Compound, Space group, Functional, Predicted band gap [eV]
SnCaHgBi2, Cmc21, ML-DFT-HSE06, 0.00